A machine-learned model estimated all of the following values to approximate the stated functional; they are not calculations or measurements. Some random noise has been added.

The table lists the ML-estimated HSE06 complex binding energy for neutral defects (isolated defects minus complex) for a nearest-neighbor Mn_{i}–Fe_{i} pair in Si-I as 1.33 eV.
When substitutional F neighboring substitutional Ag in silicon-I is treated with ML-estimated HSE06, the binding energy (positive if they attract) (between neutral defects) is about 2.25 eV.
The ML-estimated HSE06 binding energy (positive = bound) for neutral defects for the Re-Re pair (Re_Si–Re_Si) in diamond cubic Si is 1.6 eV.
The vacancy-dopant cluster binding energy (amount by which the neutral cluster lies below all its isolated neutral parts) that ML-estimated HSE06 assigns to a cluster of two Zn and one N substituted next to a vacancy in α-germanium is about 2.99 eV.
The ML-estimated HSE06 result for the total cluster binding energy of a complex of one vacancy and one Si and two As on adjoining lattice sites in diamond-cubic Ge (Fd-3m) (remark: all defects neutral) is about 3.1 eV.
Within the ML-estimated HSE06 approximation, the E$_b$ for neutral defects (positive means attraction) for the sodium-boron pair (Na$_{\mathrm{Ge}}$–B$_{\mathrm{Ge}}$) in zinc-blende SiGe (an ordered alloy) takes the value 0.8 eV.
What does ML-estimated HSE06 give for the pairing energy (isolated defects minus complex) for neutral defects of the In–N complex (In_Si–N_Si) in diamond cubic elemental silicon? 2.2 eV.
The ML-estimated HSE06 prediction for the complex binding energy for neutral pair from neutral constituents (positive if bound) of the complex formed by tantalum replacing silicon and platinum replacing silicon in zinc-blende SiGe (F$\bar{4}$3m, no. 216, ordered alloy structure) is about 1.5 eV.
Method: ML-estimated HSE06; property: total binding energy; structure: the vacancy-centred C3BV cluster in α-Ge (remark: all defects neutral); value: 0.7 eV.
The ML-estimated HSE06 prediction for the E$_{bind}$ (neutral defects, energy cost of separating the pair) of a Sb-on-Si substitution next to an Al-on-Si substitution in zincblende Si$_{0.5}$Ge$_{0.5}$ (ordered alloy) is 1.09 eV.
For the Ge2CV cluster in diamond cubic Si (Fd3̄m, no. 227), ML-estimated HSE06 gives the vacancy-dopant cluster binding energy (amount by which the neutral cluster lies below all its isolated neutral parts) as 1.6 eV.
The table lists the ML-estimated HSE06 incremental interstitial binding energy for an extra S atom between lattice sites added to the vacancy-dopant cluster Sn4V in silicon (Si) (remark: all defects neutral) as 2.98 eV.
